Rough figures, taken from calculations and perturbed at random

When Be on Si's site next to P on C's site in 4H-SiC [P63mc] is calculated with approximate HSE, the binding energy for neutral pair from neutral constituents (isolated defects minus complex) is 3.72 eV. When nitrogen in an interstitial position neighboring nitrogen in an interstitial position in monoclinic HfO2 is calculated with approximate HSE (remark: N_i can rearrange into a lower defect), the binding energy for N(i) (q = -1) + N(i) (q = 0) -> (N(i)–N(i)) (q = -1) (isolated defects minus complex) is 2.48 eV. We ran approximate HSE on substitutional gallium on the aluminum site neighboring substitutional germanium on the aluminum site in alpha-Al2O3 [#167] (remark: some electrons of Ga_Al–Ge_Al(-3) may be the host's own; some electrons of Ga_Al(-2) may be the host's own; some electrons of Ge_Al(-3) may be the host's own) and found that its binding energy for n-type limit, EF = Ec (isolated defects minus complex) is -1.17 eV. When substitutional tungsten on the hafnium site neighboring substitutional yttrium on the zirconium site in ordered Hf0.5Zr0.5O2 [#7] (compositionally ordered alloy) is calculated with approximate HSE (remark: some electrons of W_Hf–Y_Zr(-4) may be the host's own; some electrons of W_Hf–Y_Zr(-5) may be the host's own), the transition level ε(4-/5-) measured from the VBM is 5.37 eV. We ran approximate HSE on substitutional aluminum on the zirconium site neighboring substitutional tantalum on the zirconium site in baddeleyite (ZrO2) (remark: the host may rearrange around Al_Zr–Ta_Zr(+2); the host may rearrange around Al_Zr(+1)) and found that its binding energy for Al(Zr) (q = +1) + Ta(Zr) (q = +1) -> (Al(Zr)–Ta(Zr)) (q = +2) (isolated defects minus complex) is 0.03 eV.